Rough figures, taken from calculations and perturbed at random.

In approximate r²SCAN, the ΔE_m ([0 0 1] direction) associated with P interstitial migration in α-quartz silicon dioxide (P3221, #154, q=+1) (remark: The lowest form's or the saddle's largest moves, in the smaller cell and then in HSE06, add up to over 0.8 Å, so HSE06's value is less sure) is 1.04 eV.
The approximate HSE number for the migration barrier for 3D percolation of Zr migration by the interstitial mechanism in Sc2O3 (Ia-3, bixbyite, charge +2) is 1.82 eV.
In this work, the migration barrier for 3D percolation for Bi migration by the vacancy mechanism in C (Fd-3m, diamond-cubic, on C's site, paired with a vacancy of C, charge -1) (remark: r2SCAN's barrier changed by -0.99 eV from the smaller supercell to the larger, so it may not be converged in the cell's size) at the approximate r²SCAN level is about 10.49 eV.
For O migration by the vacancy mechanism in BN (P63/mmc, hexagonal, on N's site, paired with a vacancy of N, charge +2) (remark: The guest and the vacancy have formal charges of one sign, so they may repel, and be kept together only by the definition; At the highest saddle the closed shell isn't the lowest electronic state), the migration energy barrier E_m parallel to the (0 0 1) plane expected from approximate HSE is 6.01 eV.
